Machine-learning estimates, not calculations

We ran ML-predicted r2SCAN+rVV10 on a film of hexagonal Tc(10$\bar{1}$0) on tetragonal ZrH$_2$(101) and found that its interfacial work of separation is 3.39 J/m2.
When a film of trigonal PtSe$_2$(0001) on cubic SiC$_2$N$_4$(111) is calculated with ML-predicted r2SCAN+rVV10 (remark: this method failed a lab check: work of separation), the interfacial work of separation is 0.34 J/m2.
When rhombohedral RbLaS₂ (101̄4) covered by tetragonal Ni₃P (100) is calculated with ML-predicted r2SCAN+rVV10 (remark: this method failed a lab check: work of separation), the interfacial work of separation is 1.36 J/m2.
When a film of hexagonal NdGa$_2$(0001) on orthorhombic Cd$_2$GeAs$_4$(100) is calculated with ML-predicted r2SCAN+rVV10 (remark: this method failed a lab check: work of separation), the interfacial work of separation is 2.14 J/m2.